tetragonal B1 Cs1 K1 Na1 P2 (space group P4/nmm), V_P, growth conditions giving the lowest defect formation energy | ML-r²SCAN with HSE06 band edges (remark: further charges may be stable) | formation energy with Fermi level in mid gap: 1.68 eV
orthorhombic Ba2 Hg1 Te3(017) surface (space group Pnma) | ML-DFT-r2SCAN | surface energy: 0.35 J/m2
rhombohedral Cr2 Mg1 O13 P2 V2 Zn1 (space group R3m) | ML-r²SCAN+U | hole mass: 12.1 m_e
triclinic antimony phosphide (SbP) (space group P1̄), antimony vacancy diffusion, ion charge: 3, path: the easiest | ML-r²SCAN+rVV10 on a learned potential's paths | migration barrier: 0.61 eV
monoclinic Au2 Bi2 In2 Mg1 (space group C2/m) | ML-r²SCAN+rVV10 | plasma frequency: 5.37 eV
BiOCl(001)/Sr₃SiO(100) interface | ML-r²SCAN+rVV10 with HSE06 band edges | valence offset (film less substrate): -3.69 eV
Li5Cd2N3 (space group R-3m), (0001) surface, from the bulk band edges | ML-DFT-HSE06 | ionization potential: 3.44 eV
triclinic Ca2 O8 Se3 (space group P1̄), Cl_O, growth conditions giving the lowest defect formation energy | ML-r²SCAN with HSE06 band edges (remark: further charges may be stable) | formation energy with Fermi level in mid gap: 1.94 eV
BaTiO₃/LaScO₃ interface grown on Sr₀.₅Ca₀.₅SnO₃(001) | an ML model of a dielectric-dependent hybrid + spin-orbit coupling (remark: this method failed a lab check) | hole barrier from the first layer into the second: 0.26 eV
rhombohedral B2 Ce1 Cr1 O6 (space group R3̄) | ML-r²SCAN+U | estimated band gap: 1.49 eV
amorphous Ga–Bi–Ge–Sb–Se (34 at.% Ga, 14 at.% Bi, 31 at.% Ge, 11 at.% Sb and 10 at.% Se) | an ML model of a learned potential | density: 5.26 g/cm³
monoclinic Ba2 Na3 O6 W1 (space group C2/m) | ML-r²SCAN+U (remark: without LO-TO splitting) | highest zone-center phonon: 668 cm-1